## tau-Hf$_3$Ni$_{20}$B$_6$
ML-DFT (r2SCAN) results
vibrational free energy (1000 K): -286 meV/atom

## V$_3$Ni$_{20}$B$_6$ [Fm$\bar{3}$m, cubic]
ML-DFT (r2SCAN) results
vibrational free energy (1000 K): -266 meV/atom

## Ba$_2$Sc$_2$Mn$_2$Al [I$\bar{4}$m2, tetragonal]
ML-DFT (r2SCAN) results
vibrational free energy (1000 K): -465 meV/atom

## ScCu [Pm$\bar{3}$m, cubic]
ML-DFT (r2SCAN) results
vibrational free energy (1000 K): -430 meV/atom

## Hf2Zr3Sc9Co [P-62m]
ML-DFT (r2SCAN) results
vibrational free energy (1000 K): -417 meV/atom

## Sm$_2$O$_2$S [P$\bar{3}$m1, trigonal]
ML-DFT (r2SCAN) results
vibrational free energy (1000 K): -288 meV/atom

## BeCd$_2$Te$_3$ [P$\bar{6}$2m, hexagonal]
ML-DFT (r2SCAN) results
vibrational free energy (1000 K): -472 meV/atom

## Na$_2$BeIn$_2$O$_5$ [R$\bar{3}$m, rhombohedral]
ML-DFT (r2SCAN) results
vibrational free energy (1000 K): -219 meV/atom

## SrMn(AsO$_4$)$_2$ [C2/m, monoclinic]
ML-r2SCAN+U results
vibrational free energy (1000 K): -199 meV/atom

## YTiSi [F$\bar{4}$3m, cubic]
ML-DFT (r2SCAN) results
vibrational free energy (1000 K): -351 meV/atom

## HfZrCo$_4$P$_4$Pd$_4$ [P6/mmm, hexagonal]
ML-DFT (r2SCAN) results
vibrational free energy (1000 K): -339 meV/atom

## MgGeSeO$_6$ [P312, trigonal]
ML-DFT (r2SCAN) results
vibrational free energy (1000 K): -141 meV/atom

## PdCuSi [Pnma, orthorhombic]
ML-DFT (r2SCAN) results
vibrational free energy (1000 K): -368 meV/atom

## HoInO$_3$ [R$\bar{3}$c, rhombohedral]
ML-DFT (r2SCAN) results
vibrational free energy (1000 K): -265 meV/atom

## Gd$_2$Fe$_3$Ag$_4$Sb$_2$O$_{14}$ [Cm, monoclinic]
ML-r2SCAN+U results
vibrational free energy (1000 K): -278 meV/atom

## CdSnF6 [R-3]
ML-DFT (r2SCAN) results
vibrational free energy (1000 K): -318 meV/atom

## Na$_3$AuO [Pm$\bar{3}$m, cubic]
ML-r2SCAN+rVV10 results
vibrational free energy (1000 K): -424 meV/atom

## Li$_5$Nb$_4$Al$_2$Ga$_3$Sb$_6$O$_{35}$ [C2, monoclinic]
ML-DFT (r2SCAN) results
vibrational free energy (1000 K): -181 meV/atom

## SbAuO$_4$ [I4$_1$md, tetragonal]
ML-DFT (r2SCAN) results
vibrational free energy (1000 K): -214 meV/atom

## In$_2$SiTe$_5$ [C2, monoclinic]
ML-r2SCAN+rVV10 results
vibrational free energy (1000 K): -508 meV/atom

## Cs$_3$AsO$_4$ [Pnma, orthorhombic]
ML-DFT (r2SCAN) results
vibrational free energy (1000 K): -396 meV/atom

## Ho$_3$S$_4$ [I$\bar{4}$3d, cubic]
ML-DFT (r2SCAN) results
vibrational free energy (1000 K): -399 meV/atom

## ScMn$_6$Sn$_6$ [P6/mmm, hexagonal]
ML-DFT (r2SCAN) results
vibrational free energy (1000 K): -428 meV/atom

## Sr11CaV24O72 [Pm]
ML-DFT (r2SCAN) results
vibrational free energy (1000 K): -220 meV/atom

## Ra$_2$TeSe$_2$ [I4/mmm, tetragonal]
ML-r2SCAN+rVV10 results
vibrational free energy (1000 K): -573 meV/atom

## CuIF$_4$ [P$\bar{1}$, triclinic]
ML-DFT (r2SCAN) results
vibrational free energy (1000 K): -345 meV/atom

## CaAu$_3$Ga$_7$ [R$\bar{3}$c, rhombohedral]
ML-DFT (r2SCAN) results
vibrational free energy (1000 K): -475 meV/atom

## FrTaCl6 [R-3m]
ML-r2SCAN+rVV10 results
vibrational free energy (1000 K): -460 meV/atom

## LaPd$_2$Ge$_2$ [I4/mmm, tetragonal]
ML-DFT (r2SCAN) results
vibrational free energy (1000 K): -471 meV/atom

## C$_8$H$_{16}$O$_6$S$_4$Sn [C2/c, monoclinic]
ML-r2SCAN+rVV10 results
vibrational free energy (1000 K): 10 meV/atom

## Mg$_3$InSbP$_2$O$_{12}$ [P2$_1$, monoclinic]
ML-DFT (r2SCAN) results
vibrational free energy (1000 K): -155 meV/atom

## Y$_3$Si$_{10}$Te$_3$Rh$_3$O$_{30}$ [C2/c, monoclinic]
ML-r2SCAN+U results
vibrational free energy (1000 K): -164 meV/atom